These calculated values have been blurred a little, so none is exact

At the approximate HSE06 level, Nb incorporated on the Hf sublattice complexed with interstitial O in baddeleyite-type HfO2 (remark: Nb_Hf–O_i(+1) is lower with its parts further apart) shows a transition level above valence band (+1/-1) of 2.17 eV.